These calculated values have been blurred a little, so none is exact.

The approximate HSE06 + spin-orbit coupling result for the conduction-band edge of In0.5Ga0.5As above that of InP0.875Sb0.125 of the InP0.875Sb0.125/In0.5Ga0.5As heterojunction, coherently strained to (001)-oriented GaAs0.5Sb0.5 is -0.01 eV.
When N at the O position (N_O) in anatase (titanium dioxide) is treated with approximate hybrid DFT (HSE06), the metastable (+4/+3) CTL below the CBM is about 0.75 eV.
If approximate hybrid DFT (HSE06) is used for S replacing Ge or Si at the interface between Si0.5Ge0.5 and the Si(111) substrate (1.95×10¹⁴ per cm²) (remark: the alloy is an ordered stand-in), the resulting impurity segregation energy (interface minus bulk Si0.5Ge0.5) is -0.23 eV.
As for MoSe2/antimonene bilayer (remark: this method failed a lab check: barrier for holes), the valence-band edge of antimonene above that of MoSe2 with approximate r²SCAN+rVV10 with HSE06 band edges comes out at 0.9 eV.
With approximate DFT (r2SCAN), the Arrhenius activation energy for diffusion for vacancy-mediated Ag diffusion on the Ti sublattice in hexagonal Ti (titanium) (P6_3/mmc, hcp) is 2.72 eV.
The approximate r²SCAN+rVV10 with HSE06 band edges result for the conduction-band edge of InS above that of CuPN2 of orthorhombic InS (010) on top of chalcopyrite-type CuPN2 (100) is -0.72 eV.
Applied to a PdSi contact to 6H-SiC (000-1) (remark: this method failed its lab check), approximate r²SCAN with HSE06 band edges gives the EF − Ev at the interface as about 1.25 eV.
At the approximate HSE06 (VASP, unrelaxed) level, the electron injection barrier shift for the gallium dopant on germanium site 15 (surrounded by 5 Ti, 2 Ge and 2 Si) in an amorphous Ti0.50(Si,Ge)0.50 contact layer on Si0.5Ge0.5 (wide sample 4) is about 0.04 eV.
Approximate hybrid DFT (HSE06) puts the energy barrier for migration along [0 0 1] for In migration by the interstitial mechanism in HfSiO4 (I41/amd, zircon-type, charge +1) at 0.3 eV.
In approximate r²SCAN+rVV10 with HSE06 band edges, the valence-band edge of CaZn2P2 above that of InSe associated with trigonal CaZn2P2 (0001) on top of InSe (0001) (P6_3/mmc) is 1.7 eV.
The metastable (0/-1) CTL below the CBM obtained with approximate hybrid DFT (HSE06) for Hf on La's site next to Hf on La's site in hexagonal La2O3 (P-3m1) (remark: a level of Hf_La–Hf_La(-1) may be missing) is 0.05 eV.
Estimated energy at the Ga site in the second atomic layer of In0.25Ga0.75N relative to the main interface site for Mg in place of Ga or In at the interface of In0.25Ga0.75N on GaN(0001) (2.85×10¹⁴ per cm²) (approximate DFT (r2SCAN)): 0.03 eV.
